crystal	space group	system	theory	remark	result
tetragonal PrOI(001) grown on orthorhombic La₂TiO₅(001), fit 2	-	-	ML-r2SCAN+rVV10 with HSE06 band edges	4f levels left out	valence offset (film less substrate) -0.8 eV
monoclinic InGa₃N₄(010) [wurtzite (11-20)] grown on hexagonal Si₃N₄(101̄0)	-	-	ML-r2SCAN+rVV10 with HSE06 band edges	-	valence offset (film less substrate) 0.2 eV
Mg2SiO4	Pnma	Tl on Mg's site	an ML model of the study of a defect (r2SCAN, against HSE06's band edges)	further charges may be stable	defect's formation energy in mid-gap, under the growth that favours it 1.6 eV
orthorhombic perovskite NdScO₃(101) grown on tetragonal AgGaSe₂(110)	-	-	ML-r2SCAN+rVV10 with HSE06 band edges	4f levels left out	valence offset (film less substrate) -2.0 eV
amorphous arsenic-antimony-tellurium-selenium (11 at.% As, 3 at.% Sb, 63 at.% Te and 23 at.% Se)	-	-	an ML model of a learned potential	-	density 5.4 g/cm³
LiTbP₄O₁₂	C2/c	-	ML-r2SCAN	-	energy of formation -2.7 eV per atom
ML PdSe₂ supported on Re(101̄0)	-	-	ML-r2SCAN+rVV10	-	unrelaxed work of separation 5.2 J/m²
Be₃Zn₅Cd₂S₁₀	Pm	-	ML-r2SCAN	-	mean electron mass 0.25 electron masses
Ti₃GeO₈	C222	V_Ti, under the most favorable growth conditions for the defect	ML-r2SCAN with HSE06 band edges	further charges may be stable	formation energy with Fermi level in mid gap 5.3 eV
Ag2Se	P21/c	-	ML-HSE06	-	predicted band gap 0.3 eV
Cu₂HgSiTe₃S	Cm	Mg_Cu	ML-HSE06	further charges may be stable	transition level above valence band (+1/0) 0.8 eV
(100)-oriented Cs₃PO₄ surface	P2₁3	from the bulk band edges	ML-HSE06	-	ionization potential 4.7 eV
interface of InₓGa₁₋ₓAs (x = 0.25) with GaP₁₋ₓSbₓ (x = 0.625) (substrate: InP(001))	-	-	ML-HSE06+SOC	this method failed a lab check	electron barrier from the first layer into the second 0.6 eV
In0.875Al0.125Sb/In0.5Al0.5As0.25Sb0.75 on InAs(110)	-	-	ML-HSE06+SOC	this method failed a lab check	hole barrier from the first layer into the second 0.5 eV
VNi₃/ZnO(101̄0) interface	-	-	ML-r2SCAN with HSE06 band edges	this method failed a lab check	electron barrier -0.2 eV
Li2CaSbH	P4/mmm	-	ML-HSE06	-	predicted band gap 0.9 eV